Surrogate-model predictions

formula, theory, remark, work of separation [J/m^2]
orthorhombic Ni2Ge(100) with a cubic Pd(110) overlayer, ML-r²SCAN+rVV10, -, 3.97
Pm-3m ZrRu(110) on Fd-3m Si(100), ML-r²SCAN+rVV10, this method failed a lab check: work of separation, 3.51